Source of all values: a machine-learned model estimating the named method's output, not calculations or measurements. Some random noise has been added.

ML-estimated HSE06 pair dissociation energy (energy needed to split the neutral pair into isolated neutral defects) for one Zn atom in place of a host Si atom adjacent to a single Te atom replacing Si in Si (Fd-3m): 3.0 eV.
With ML-estimated r2SCAN, the segregation energy (final minus initial energy as the dopant leaves the semiconductor interior for the best interface site) for WSi2 on SiGe(110) with P at a site normally held by Si at the interface (remark: an idealized interface) is about -1.1 eV.
The entry for the Bi(0001)/WO3(-101) (monoclinic tungsten trioxide structure) interface with Cl at 6.2 atoms per nm² (remark: not checked against measurements) records the ML-estimated r2SCAN relaxed work of separation (cost per unit area of detaching the film, with the impurity on the more favourable face) as 0.1 J/m².
If ML-estimated HSE06 is used for Si (Fd-3m) containing the Pd_i defect attached to the Mg2V complex, the resulting incremental binding energy (separate cluster and interstitial minus the combined complex, all neutral) is about 2.1 eV.
The entry for a defect pair in α-Al2O3 with a single Si atom replacing Al next to a single Hf interstitial records the ML-estimated HSE06 binding energy (drop in energy from two distant neutral defects to one neutral pair) as about 1.73 eV.
Using ML-estimated r2SCAN, we find that the work of separation (relaxed separated slabs minus the joined interface, per unit area, with the impurity on its preferred side) for the Al3Sc(111)/rutile-type IrO2(110) interface with 3.3 F atoms per square nanometre (remark: not checked against measurements) is 3.13 J/m2.
For a system consisting of Zr at an interstitial site at the junction of CuAl (relaxed from COD 9017528) and Si(001) (remark: an idealized interface), the ML-estimated r2SCAN segregation energy (minimum dopant energy over interface sites minus its energy within the semiconductor) is -2.5 eV.
The ML-estimated r2SCAN+rVV10 data give the relaxed work of separation for Sr-ended cubic perovskite-type SrMoO3(001) coated with In(101), with a sheet density of 5.1e14 Cl atoms per cm² at the boundary (remark: this method has passed no lab check, and failed one on pairs that react) as 0.31 J/m².
Here the binding energy (separated minus paired, all defects neutral) for a defect pair in BAs with a single Na interstitial next to Ag at a site normally held by B is given by ML-estimated HSE06 as about 1.84 eV.
The ML-estimated HSE06 prediction for the binding energy of one vanadium atom in place of a host Ca atom directly beside Zr at an interstitial site in fluorite CaF2 (remark: all defects neutral) is 2.7 eV.
The ML-estimated HSE06 number for the pairing energy (isolated neutral defects minus neutral pair, positive if bound) of Na at a site normally held by Si paired with La occupying one Si site at nearest-neighbour distance in SiGe is about 1.6 eV.
Within ML-estimated HSE06, the binding energy (cost of moving the two defects far apart, all species neutral) for interstitial S and substitutional Cd side by side in germanium comes to about 0.9 eV.
Next is a complex of one vacancy and one Bi on adjoining lattice sites in germanium with an extra Hf atom between lattice sites attached (remark: all defects neutral), where ML-estimated HSE06 puts the interstitial trapping energy at 2.7 eV.
The value we adopt for the ML-estimated r2SCAN minimum segregation energy (interface minus semiconductor interior, at the most favourable site) of an interstitial Ru atom at the junction of Y5Ge3 and Si(001) (remark: an idealized interface) is -1.99 eV.
The ML-estimated HSE06 result for the defect binding energy (pair and separate parts all uncharged, positive means bound) of a single Mo interstitial paired with Na at an interstitial site at nearest-neighbour distance in La2O3 is 1.2 eV.
